Neural-network predictions for materials that may not exist (not first-principles results)

* Co$_{16}$Hf$_{7}$MoO$_{32}$(110) [C2/m]: ML-r2SCAN surface energy γ 1.22 J/m^2
* C3Ti2O7 [I4/mmm], (001) surface: ML-r2SCAN surface energy γ 0.26 J/m^2
* CaO$_{6}$RaTi$_{2}$(120) [Amm2]: ML-r2SCAN surface energy γ 1.08 J/m^2
* CuK$_{2}$Te$_{4}$V(001) [Fddd]: ML-r2SCAN surface energy γ 0.09 J/m^2
* Y8GaTe4Se3 [R-3m], (11-20) surface: ML-r2SCAN+rVV10 surface energy γ 0.94 J/m^2
* BiDy$_{3}$Hf(001) [Cmcm]: ML-r2SCAN surface energy γ 1.03 J/m^2
* B$_{2}$Co$_{3}$Li$_{2}$(211) [Pbam]: ML-r2SCAN surface energy γ 1.83 J/m^2
* RhCaTi2As2 [P-3m1], (0001) surface: ML-r2SCAN surface energy γ 0.98 J/m^2
* GeMnY$_{2}$(100) [I4/mmm]: ML-r2SCAN surface energy γ 1.13 J/m^2
* Co$_{2}$Ge$_{2}$La(103) [I4/mmm]: ML-r2SCAN surface energy γ 1.12 J/m^2
* C$_{4}$Co$_{10}$Ge$_{5}$Ti$_{3}$W$_{2}$(10-10) [P6$_{3}$/mmc]: ML-PBEsol surface energy γ 2.20 J/m^2
* Hf$_{2}$MoNb(111) [Fm-3m]: ML-r2SCAN surface energy γ 2.14 J/m^2
* Mn3Sn9Rh10 [I4/mmm], (110) surface: ML-r2SCAN surface energy γ 1.10 J/m^2
* Co$_{8}$NbZr$_{3}$(02-21) [R3m]: ML-r2SCAN surface energy γ 2.46 J/m^2
* Ca$_{2}$Cu$_{5}$Zn$_{12}$(0001) [R-3m]: ML-r2SCAN surface energy γ 1.15 J/m^2
* Al2FeCu2WAu14 [P-3m1], (0001) surface: ML-r2SCAN surface energy γ 0.88 J/m^2